Learned estimates of DFT results for known or invented materials

Ac3ZrBi4 (space group R-3m) by ML-r2SCAN -> estimated band gap 0.00 eV
CeCu10MoS6O2 (space group P-6m2) by ML-r2SCAN -> estimated band gap 0.00 eV
Rb4La2ScSbO8 (space group P21) by ML-r2SCAN -> estimated band gap 3.14 eV
Pr5FeNb3O15 (space group Cm) by ML-r2SCAN+U (remark: 4f levels left out) -> estimated band gap 1.04 eV